Calculated results with some random noise added

GaN (space group P63mc), Mo migration by the interstitial mechanism, wurtzite, charge +3, unpaired electrons: 3 by approximate r2SCAN (remark: If the spin changes on the way, to 1 unpaired electrons, the barrier in r2SCAN could be as low as 1.70 eV; If the spin changes on the way, to 1 unpaired electrons, the barrier in HSE06 could be as low as 1.93 eV) → (0 0 1) in-plane migration barrier 1.82 eV
α-quartz GeO₂ (space group No. 152), Si_Ge–N_O pair by approximate HSE06 (remark: the host may rearrange around N_O–Si_Ge(+2)) → transition level ε(+1/+2) measured down from the CBM 4.26 eV
cubic Y₂O₃, V_O–F_O pair by approximate HSE06 (remark: F_O–v_O(-1) has rearranged away from the named sites) → transition level ε(−1/0) measured from the VBM 5.94 eV
bixbyite In₂O₃ (space group No. 206), Ti_In–N_O pair by approximate HSE06 → transition level ε(0/+2) measured from the VBM 2.16 eV
θ-Al₂O₃ (space group No. 12), Hᵢ–Mg_Al pair by approximate HSE06 → association energy (energy cost of separating the pair) for neutral defects 6.06 eV
zircon-type HfSiO₄, Hᵢ–V_Si pair by approximate HSE06 (remark: v_Si(-4) may not be converged; v_Si can rearrange into a lower defect) → association energy (energy cost of separating the pair) for Fermi energy at the conduction band edge -1.01 eV
h-BN (space group P63/mmc), O on N's site next to a vacancy of N by approximate HSE06 (remark: O_N–v_N(+1) has rearranged away from the named sites; O_N–v_N can rearrange into a lower defect) → association energy (energy cost of separating the pair) for neutral defects -0.53 eV
HfO₂ (space group No. 29), vacancy-assisted diffusion of substitutional zirconium on hafnium sites, polar orthorhombic, q = -4 by approximate r2SCAN (remark: The r2SCAN search in 96 sites also met a path whose top is at only about 2.3 eV) → (0 1 0) in-plane migration barrier 2.65 eV
Cu₂O (space group No. 224), diffusion of interstitial zinc, cuprite, q = 0 by approximate HSE06 → migration barrier in all three dimensions 0.53 eV
4H-SiC, Cᵢ–S_C pair by approximate HSE06 (remark: S_C–C_i(+2) is lower with its parts further apart) → association energy (energy cost of separating the pair) for S_C⁺² + Cᵢ⁰ ⇌ (S_C-Cᵢ)⁺² -0.82 eV
ZnGaInO₄ (space group No. 10), Hᵢ–Al_Ga pair, an ordered alloy by approximate HSE06 → association energy (energy cost of separating the pair) for Fermi energy at the conduction band edge 0.02 eV
AlN, Ca_Al–B_Al pair by approximate HSE06 → association energy (energy cost of separating the pair) for B_Al⁰ + Ca_Al⁻¹ ⇌ (B_Al-Ca_Al)⁻¹ 0.5 eV